Estimates for ideal, clean interfaces

Cu₃Au(111)/V-terminated V₃Si(001) (A15 type) / ML-predicted r²SCAN+rVV10 (remark: this method has passed no lab check, and failed one on pairs that react) / work of separation: 3.7 J m-2
FeSi(110) [P2₁3]/MgF₂(100) [P4₂/mnm] / ML-predicted r²SCAN+rVV10 / work of separation: 0.4 J m-2
Co₂FeGa(100) [Fm3̄m]/CdTe(100) [F4̄3m] / ML-predicted r²SCAN+rVV10 (remark: this method failed a lab check: work of separation) / work of separation: 1.7 J m-2
SrNb₄O₆(001) [P4/mmm]/NiSb₂(101) [Pnnm] / ML-predicted r²SCAN+rVV10 / work of separation: 1.3 J m-2
IrSi(011) [Pnma]/LiH(100) [Fm3̄m] / ML-predicted r²SCAN+rVV10 (remark: this method failed a lab check: work of separation) / work of separation: 1.1 J m-2
Fm-3m Ac(111) on C2/m CuAl(001) / ML-predicted r²SCAN+rVV10 / work of separation: 2.7 J m-2
RuAl(100) [Pm3̄m]/ScN(100) [Fm3̄m] / ML-predicted r²SCAN+rVV10 (remark: this method failed a lab check: work of separation) / work of separation: 2.8 J m-2
Co(0001)/TaN-terminated TaN(112̄1) (ε-TaN structure) / ML-predicted r²SCAN+rVV10 (remark: this method has passed no lab check, and failed one on pairs that react) / work of separation: 3.5 J m-2
ZrSiS(001) [P4/nmm]/VFeSb(100) [F4̄3m] / ML-predicted r²SCAN+rVV10 (remark: this method failed a lab check: work of separation) / work of separation: 1.6 J m-2
Ti(101̄1) [P6₃/mmc]/RuP₂(010) [Pnnm] / ML-predicted r²SCAN+rVV10 (remark: this method failed a lab check: work of separation) / work of separation: 5.1 J m-2
Pm-3m ZrRh3(110) on Cmcm TiSi2(021) / ML-predicted r²SCAN+rVV10 / work of separation: 5.2 J m-2
TaO₂(110) [P4₂/mnm]/WC(101̄0) [P6̄m2] / ML-predicted r²SCAN+rVV10 / work of separation: 2.9 J m-2